crystal & space group & theory & result \\
\hline
Sr3La3Co6Si3Ge8 & R3m & ML-r2SCAN meta-GGA & smallest eigenvalue of the unscreened plasma frequency tensor 1.4 eV \\
In$_2$V$_2$O$_7$ & P$\bar{1}$ & ML-r²SCAN+U & θ$_{Debye}$ 462 K \\